Estimates from a network trained on simulations for real and hypothetical materials.

ML-DFT-r2SCAN run on amorphous HfSiO4 covered by Ca3Pt (remark: a learned potential made the glass) finished: unrelaxed W_ad = 2.35 J/m2
ML-DFT-r2SCAN run on amorphous ZrO2 covered by largely disordered Y (remark: a learned potential made the glass) finished: unrelaxed W_ad = 5.14 J/m2
ML-DFT-r2SCAN run on InIr on amorphous HfSiO4 (remark: a learned potential made the glass) finished: unrelaxed W_ad = 0.47 J/m2
ML-DFT-r2SCAN run on crystalline Sc on amorphous Al2O3 with 2 O/nm² between them (remark: a learned potential made the glass) finished: unrelaxed W_ad = 4.30 J/m2
ML-DFT-r2SCAN run on amorphous HfO2 covered by BaSi, with 7 interfacial O atoms per nm² (remark: a learned potential made the glass) finished: unrelaxed W_ad = 2.75 J/m2
ML-DFT-r2SCAN run on amorphous Al2O3 covered by crystalline Zr3TiC4 (remark: a learned potential made the glass) finished: unrelaxed W_ad = 1.91 J/m2
ML-DFT-r2SCAN run on amorphous ZrO2 covered by Mo3Cd, with 4.5 interfacial O atoms per nm² (remark: a learned potential made the glass) finished: unrelaxed W_ad = 2.68 J/m2
ML-DFT-r2SCAN run on amorphous Al2O3 covered by Re3Hf, with 4.5 interfacial O atoms per nm² (remark: a learned potential made the glass) finished: unrelaxed W_ad = 2.82 J/m2
ML-DFT-r2SCAN run on amorphous Al2O3 covered by Lu3Hf (remark: a learned potential made the glass) finished: unrelaxed W_ad = 4.26 J/m2
ML-DFT-r2SCAN run on amorphous Al2O3 covered by HfOs (remark: a learned potential made the glass) finished: unrelaxed W_ad = 3.28 J/m2
ML-DFT-r2SCAN run on largely disordered Ru3Lu on amorphous Al2O3 (remark: a learned potential made the glass) finished: unrelaxed W_ad = 3.66 J/m2
ML-DFT-r2SCAN run on amorphous HfO2 covered by crystalline Pd3Hf, with 2 interfacial O atoms per nm² (remark: a learned potential made the glass) finished: unrelaxed W_ad = 3.59 J/m2
ML-DFT-r2SCAN run on amorphous HfO2 covered by CoHf (remark: a learned potential made the glass) finished: unrelaxed W_ad = 3.55 J/m2
ML-DFT-r2SCAN run on amorphous ZrO2 covered by largely disordered Mg3Si, with 2 interfacial O atoms per nm² (remark: a learned potential made the glass) finished: unrelaxed W_ad = 3.45 J/m2
ML-DFT-r2SCAN run on Mo3In on amorphous SiO2 (remark: a learned potential made the glass) finished: unrelaxed W_ad = 0.33 J/m2
ML-DFT-r2SCAN run on amorphous HfO2 covered by crystalline NbHfN2, with 7 interfacial O atoms per nm² (remark: a learned potential made the glass) finished: unrelaxed W_ad = 4.79 J/m2
ML-DFT-r2SCAN run on amorphous Al2O3 covered by CdCr, with 2 interfacial O atoms per nm² (remark: a learned potential made the glass) finished: unrelaxed W_ad = 1.44 J/m2
ML-DFT-r2SCAN run on crystalline RhW on amorphous ZrO2 (remark: a learned potential made the glass) finished: unrelaxed W_ad = 2.86 J/m2
ML-DFT-r2SCAN run on amorphous SiO2 covered by Ba3Sr (remark: a learned potential made the glass) finished: unrelaxed W_ad = 3.12 J/m2
ML-DFT-r2SCAN run on amorphous HfO2 covered by AgCd (remark: a learned potential made the glass) finished: unrelaxed W_ad = 0.60 J/m2
ML-DFT-r2SCAN run on amorphous HfO2 covered by largely disordered NiTa (remark: a learned potential made the glass) finished: unrelaxed W_ad = 3.52 J/m2
ML-DFT-r2SCAN run on crystalline HfAlN2 on amorphous ZrO2 with 4.5 O/nm² between them (remark: a learned potential made the glass) finished: unrelaxed W_ad = 5.40 J/m2
ML-DFT-r2SCAN run on amorphous HfO2 covered by TiPb (remark: a learned potential made the glass) finished: unrelaxed W_ad = 1.25 J/m2
ML-DFT-r2SCAN run on amorphous Al2O3 covered by ScNb (remark: a learned potential made the glass) finished: unrelaxed W_ad = 4.03 J/m2
ML-DFT-r2SCAN run on amorphous Al2O3 covered by In3Zr, with 2 interfacial O atoms per nm² (remark: a learned potential made the glass) finished: unrelaxed W_ad = 1.56 J/m2
ML-DFT-r2SCAN run on crystalline NbAlN2 on amorphous HfSiO4 (remark: a learned potential made the glass) finished: unrelaxed W_ad = 2.01 J/m2
ML-DFT-r2SCAN run on amorphous HfO2 covered by Nb3Pt (remark: a learned potential made the glass) finished: unrelaxed W_ad = 3.01 J/m2
ML-DFT-r2SCAN run on amorphous ZrO2 covered by crystalline Ta3Al (remark: a learned potential made the glass) finished: unrelaxed W_ad = 3.55 J/m2
ML-DFT-r2SCAN run on amorphous HfSiO4 covered by crystalline Zr3PtN4 (remark: a learned potential made the glass) finished: unrelaxed W_ad = 1.48 J/m2
ML-DFT-r2SCAN run on amorphous SiO2 covered by crystalline AlTiN2 (remark: a learned potential made the glass) finished: unrelaxed W_ad = 1.17 J/m2
ML-DFT-r2SCAN run on SbAl on amorphous HfO2 (remark: a learned potential made the glass) finished: unrelaxed W_ad = 1.86 J/m2
ML-DFT-r2SCAN run on amorphous HfSiO4 covered by crystalline Nb3YN4, with 7 interfacial O atoms per nm² (remark: a learned potential made the glass) finished: unrelaxed W_ad = 3.00 J/m2